Rough figures, taken from calculations and perturbed at random

The nearest-neighbour pair of the Nb-on-Zr substitution and one Mg atom in place of a host Zr atom in monoclinic ZrO2 (P21/c) was studied in approximate HSE06, where its pair binding energy at total charge -1 equals 0.85 eV.
Au migration by the interstitial mechanism in SiO2 (P3221) (α-quartz, charge -1) was studied in approximate HSE06, where its rate-limiting migration barrier (along [0 0 1]) equals 0.23 eV.
Within approximate r2SCAN, the 0 state of Ar_i in SiC (F-43m) (3C) is found to have a kinetic barrier to long-range diffusion (in all three dimensions) of 1.98 eV.
The nearest-neighbour configuration of a vacancy left by a missing N atom and substitutional Si on the B site in hexagonal BN was studied in approximate HSE06, where its +2/+1 charge-state transition energy above the VBM equals 1.47 eV.